The numbers that follow are not calculations or measurements: all are machine-learned estimates of what the specified method would give. Some random noise has been added.

In surrogate r²SCAN+rVV10, the impurity-modified work of separation associated with W(110) bonded to S-terminated Ti2SC(0001) with H at a dose of 5.7e14 cm^-2 in between (remark: this method has passed no lab check, and failed one on pairs that react) is 2.14 J m⁻².
Density functional theory with surrogate r²SCAN+rVV10 puts the relaxed work of separation (cost per unit area of detaching the film, with the impurity on the more favourable face) for the Ag(001)/ZrN(001) junction incorporating C at 8.6 atoms per nm² (remark: this method has passed no lab check, and failed one on pairs that react) at about 1.8 J m⁻².
The surrogate r²SCAN functional places the relaxed separation work (lower of the values for leaving the impurity on the film or on the substrate) for a film of NiAl(110) on MoB(110) with a sheet density of 9.8e14 Cl atoms per cm² at the interface (remark: not checked against measurements) at 0.4 J m⁻².
For Sr-terminated SrHfO3(101) coated with Pt(001), with 9.0e14 atoms/cm² of O at the boundary (remark: not checked against measurements), surrogate r²SCAN gives the relaxed film-substrate work of separation as 1.15 J m⁻².
The short answer is that the surrogate r²SCAN+rVV10 work of separation (relaxed separated slabs minus the joined interface, per unit area, with the impurity on its preferred side) for an overlayer of Nb(110) on polar orthorhombic hafnia-structured ZrO2(100) with 0.50 ML of O at the buried interface (remark: this method failed a lab check: a work of adhesion's change between two substrates) is 1.93 J m⁻².
Note that the surrogate r²SCAN+rVV10 film-substrate work of separation (including relaxation, with the impurity remaining on the surface where it is more stable) for the Cr(110)/Ti-terminated Ti5Si3(0001) boundary decorated with 3/4 ML of H (remark: this method has passed no lab check, and failed one on pairs that react) is 2.10 J m⁻².
This section concerns a film of NiAl(110) on B-terminated YB2(0001) with Cl at 0.81 monolayer coverage at the interface (remark: this method has passed no lab check, and failed one on pairs that react), whose work of separation (relaxed separated slabs minus the joined interface, per unit area, with the impurity on its preferred side) in surrogate r²SCAN+rVV10 is 1.6 J m⁻².
With surrogate r²SCAN+rVV10, the relaxed work of separation (cost per unit area of detaching the film, with the impurity on the more favourable face) for Co-terminated CoSi(111) coated with W(110), with 7.0e14 atoms/cm² of C at the boundary (remark: this method has passed no lab check, and failed one on pairs that react) is 3.6 J m⁻².
The surrogate r²SCAN value of the relaxed separation work (lower of the values for leaving the impurity on the film or on the substrate) for a layer of Nb(110) on a substrate of LaOCl(001) with C at 5.9 atoms per nm² sandwiched between them (remark: not checked against measurements) is 0.3 J m⁻².
As for an overlayer of Bi(0001) on YOF(0001) with an amount of F equivalent to 0.43 ML at the buried interface (remark: this method failed a lab check: a work of adhesion's change between two substrates), the impurity-modified work of separation with surrogate r²SCAN+rVV10 comes out at 0.4 J m⁻².
In the surrogate r²SCAN description of a film of Au(001) on WO3(001) with 9.2e14 atoms/cm² of C at the interface (remark: not checked against measurements), the separation energy per unit area (after relaxation, impurity kept on the side that minimizes the energy) is 0.4 J m⁻².
Note on Rh(001) deposited over Cl at a dose of 9.2e14 cm^-2 on baddeleyite-structured HfO2(-111) (remark: not checked against measurements): work of separation after relaxation with surrogate r²SCAN is 0.0 J m⁻².
If surrogate r²SCAN+rVV10 is used for the Pt3Sn(111)/CaF2(111) boundary decorated with Zr at an areal density of 4.5 nm^-2 (remark: this method failed a lab check: a work of adhesion's change between two substrates), the resulting work of separation after relaxation is 1.0 J m⁻².
